{"formula": "rhombohedral Ga2NiSiO6", "sg": "R3, No. 146", "xc": "ML-r2SCAN+U", "electron effective mass [electron masses]": 1.26}
{"formula": "TlCu3O2", "sg": "P3m1", "xc": "ML-r2SCAN+U", "bulk modulus [GPa]": 32.8}
{"formula": "Ba3BiO3Cl3", "sg": "Pnma", "case": "at 300 K", "xc": "ML-r2SCAN+rVV10", "isotopically pure lattice thermal conductivity [W/(m K)]": 0.98}
{"formula": "monoclinic ZrCu2Ca2S5(110)", "sg": "C2/m, No. 12", "xc": "ML-DFT (r2SCAN)", "surface energy [J/m²]": 0.50}
{"formula": "Ti2MnCo", "sg": "Fm-3m", "case": "(111) surface", "xc": "ML-BEEF-vdW, on RPBE's structures", "adsorption energy of O by BEEF-vdW [eV]": -2.71}
{"formula": "Fd-3m LuRh2(100) on Fm-3m Ag(111), fit 2", "xc": "ML-r2SCAN+rVV10", "remark": "this method failed a lab check", "work of separation [J/m²]": 2.72}
{"formula": "amorphous Ta63Hf29Zr8 oxynitride with 22% N", "xc": "ML-DFT (r2SCAN)", "remark": "a learned potential made the glass", "static dielectric constant": 22.6}
{"formula": "Ra2Cu3O5", "sg": "Cmmm", "xc": "ML-r2SCAN+U", "formation energy [eV per atom]": -1.57}
{"formula": "trigonal BiFPaO6", "sg": "P-31c, No. 163", "xc": "ML-DFT (r2SCAN)", "shear modulus [GPa]": 48.2}
{"formula": "tetragonal Re2Mn3Ta2N5", "sg": "I-4m2, No. 119", "xc": "ML-DFT (r2SCAN)", "predicted band gap [eV]": 0.00}
{"formula": "hexagonal Zn6Au4Hf(10-13)", "sg": "P-6m2, No. 187", "xc": "an ML model of the study of adsorption in HSE06 (starting from r2SCAN's structures)", "adsorption energy of H by HSE06 [eV]": -0.41}
{"formula": "monoclinic Au18RuZn17C36", "sg": "C2/m, No. 12", "xc": "ML-r2SCANh", "formation energy [eV per atom]": 0.17}